Approximate values: calculated results with some random noise added.

The short answer is that the approximate DFT-r2SCAN lowest energy found relative to the nearest pair (charge +1, 4.81 Å apart) for La on Zr's site next to a vacancy of O in monoclinic ZrO2 (P21/c) is 0.7 eV.
Method: approximate DFT-r2SCAN; property: lowest energy found relative to the nearest pair (charge 0, 3.92 Å apart); structure: the complex formed by substitutional F on the O site and substitutional Sc on the Hf site in monoclinic HfO2 (P21/c, #14); value: about 0.16 eV.
In approximate DFT-r2SCAN, the lowest energy found relative to the nearest pair (charge 0, 4.04 Å apart) associated with the complex formed by Ga on the Zn site and substitutional N on the O site in indium gallium zinc oxide InGaZnO4 (P2/m, #10, ordered mixed crystal) is about 0.45 eV.
The approximate DFT-r2SCAN functional places the lowest energy found relative to the nearest pair (charge +2, 3.8 Å apart) for the complex formed by substitutional B on the Be site and substitutional B on the Be site in bromellite (BeO) at -0.3 eV.
According to approximate DFT-r2SCAN, the lowest energy found relative to the nearest pair (charge -1, 3.96 Å apart) for the complex formed by substitutional O on the S site and substitutional Ta on the W site in tungstenite (WS2) (P63/mmc, #194) equals 0.30 eV.
Result for the complex formed by substitutional As on the N site and substitutional Li on the Ga site in wurtzite GaN (remark: As_N–Li_Ga can rearrange into a lower defect), approximate DFT-r2SCAN level, lowest energy found relative to the nearest pair (charge -2, 3.73 Å apart): about 0.4 eV.
